Estimated by a model fitted to DFT

ML-predicted r2SCAN+rVV10 run on orthorhombic NiGe(001) with an orthorhombic Zr3AlN(021) overlayer finished: work of separation = 3.6 J m-2
ML-predicted r2SCAN+rVV10 run on Ru(0001) on top of NiSi(111) (remark: this method has passed no lab check, and failed one on pairs that react) finished: work of separation = 4.7 J m-2
ML-predicted r2SCAN+rVV10 run on Au(001) on top of corundum-structured Al2O3(01−12) (remark: this method failed a lab check: a work of adhesion's change between two substrates) finished: work of separation = 0.9 J m-2
ML-predicted r2SCAN+rVV10 run on rhombohedral Bi(01-12) with a bct In(110) overlayer finished: work of separation = 0.8 J m-2
ML-predicted r2SCAN+rVV10 run on cubic MgPd(111) with a trigonal TiTe2(0001) overlayer finished: work of separation = 1.3 J m-2
ML-predicted r2SCAN+rVV10 run on La(001) on YSi(111) (CrB structure) (remark: this method has passed no lab check, and failed one on pairs that react) finished: work of separation = 1.7 J m-2
ML-predicted r2SCAN+rVV10 run on tetragonal Nb4O5(100) with a tetragonal Mo5Si3(100) overlayer finished: work of separation = 4 J m-2
ML-predicted r2SCAN+rVV10 run on I-4 ZnGa2S4(100) on Pbcm TlF(100) finished: work of separation = 0.2 J m-2